Q: What does ML-HSE06 give for melt-quenched amorphous Si31.8Ta1.3O66.9 (remark: a learned potential made the glass)?
A: The estimated band gap (tail states included) is 6.2 eV.

Q: What does ML-HSE06 give for the (0001) surface plane of CaHf2Fe4GeO13 [No. 143] (from the bulk band edges)?
A: The ionization potential (IP) is 6.7 eV.

Task: estimate the ML model of a learned potential result for amorphous Ta40Al36La24 oxide.
Answer: volumetric mass density 6.1 g/cm³

Task: estimate the ML-r2SCAN result for ZnAg2RuRhF10 [No. 163] (remark: without LO-TO splitting).
Answer: highest phonon wavenumber at q = 0 (without LO–TO splitting) 555 cm-1

Task: estimate the ML-r2SCAN+rVV10 result for a-Si0.45O0.55 (density 2.043 g/cm³) (remark: a learned potential made the glass).
Answer: energy of formation -2.1 eV atom⁻¹

Task: estimate the ML-r2SCAN+U result for Pu2O3 [P-3m1].
Answer: K0 139 GPa

Q: What does ML-r2SCAN give for the (10-10) surface plane of Pt2Cu [No. 164]?
A: The γ_surf is 2.0 J/m².

Q: What does ML-PBEsol+U give for SiPSe3 [No. 148] (remark: without LO-TO splitting)?
A: The highest phonon wavenumber at q = 0 (without LO–TO splitting) is 584 cm-1.

Q: What does ML-r2SCAN+rVV10 give for a film of Pbcn V2C(010) on P6_3/mmc Na3As(0001), coincidence cell 2 (remark: this method failed a lab check)?
A: The work of separation is 1.3 J/m².

Q: What does ML-r2SCAN give for crystalline Ti3Cd/a-ZrO2, with 7 interfacial O atoms per nm² (remark: a learned potential made the glass; this method failed a lab check)?
A: The Φm,eff is 3.6 eV.

Task: estimate the ML model of a dielectric-dependent hybrid + spin-orbit coupling result for the β-Al2O3/β-Al0.5Ga1.5O3 heterojunction on β-Ga2O3(−201) (remark: this method failed a lab check).
Answer: valence band step from β-Al0.5Ga1.5O3 to β-Al2O3 -0.4 eV

Q: What does ML-r2SCAN+rVV10 give for C13H13ClW2OS [No. 2]?
A: The ΔHf is -0.1 eV atom⁻¹.

Q: What does ML-r2SCAN+rVV10 give for a-Ca0.15As0.3Sb0.23Se0.32 (remark: a learned potential made the glass)?
A: The energy of formation is -0.4 eV atom⁻¹.

Q: What does ML-r2SCAN+rVV10 give for CuZn(110) on CaO(001) (rock salt structure) (remark: this method failed a lab check)?
A: The work of separation is 0.8 J/m².

Task: estimate the ML-DD-RSH-CAM result for the point defect Sc_Se in BaCuScSe3 [No. 63] (remark: further charges may be stable).
Answer: trap level Et − Ev (+1/0) 1.4 eV

Q: What does ML-r2SCAN give for Ba6RhN2Br3 [No. 12]?
A: The K0 is 34 GPa.